# Predictions of a model fitted to DFT for known or invented materials

We ran ML-HSE06 on Co2Sn3S3 [R-3] and found that its estimated band gap is 1.1 eV. We ran ML-r2SCANh on Tl2Sr2HfO5 [C2/m] (remark: without LO-TO splitting) and found that its top optical phonon is 634 cm-1. When amorphous magnesium-arsenic-antimony-tellurium (14 at.% Mg, 11 at.% As, 33 at.% Sb and 42 at.% Te) is calculated with ML-r2SCAN+D3 (remark: a learned potential made the glass), the formation energy is -0.2 eV/atom. We ran ML-r2SCAN with HSE06 band edges on a Mo2N contact to Si(001) (remark: this method failed a lab check) and found that its electron barrier is 0.6 eV. We ran ML-r2SCAN+rVV10 on Ag1 P2 S6 Sr1 [C2] and found that its shear modulus is 12 GPa. When K vacancy in K3Sc2Br9 [P-3m1] (in the growth that favours it most) is calculated with ML-r2SCAN+rVV10 with HSE06 band edges (remark: further charges may be stable), the formation energy with Fermi level in mid gap is 0.2 eV. When Cs1 Sc1 Se3 Sn1 [P2_1/m] is calculated with ML-r2SCAN+rVV10, the energy of formation is -1.4 eV/atom. When a (001)-oriented surface of Ce1 Mn3 Na1 O8 [P2_1] is calculated with ML-r²SCAN, the surface energy is 0.9 J/m2.